According to ML-r2SCAN, KNaS₄Tl₂ in P6₃/mmc, No. 194 has a B0 of 40.0 GPa.

At the ML-r2SCAN level, BaPdC in P213 shows a B0 of 77 GPa.

According to ML-r2SCAN+rVV10, NaO₆ReSr₂ in Fm-3m, No. 225 has a B0 of 106 GPa.

At the ML-r2SCAN+U level, Mg₃MnNi₃O₈ in C2/m, No. 12 shows a B0 of 171 GPa.

At the ML-r2SCAN level, AsC₁₈CaLi₃Na in P3m1, No. 156 shows a B0 of 120 GPa.

According to ML-r2SCAN, Sr2LaNb4SbO8 in P21/m has a B0 of 132 GPa.

At the ML-r2SCAN level, Bi₇InS₃Se₂₁Ta₄₀ in P-6m2, No. 187 shows a B0 of 92 GPa.

According to ML-r2SCAN, NbTi₃₅ in P-6m2, No. 187 has a B0 of 115 GPa.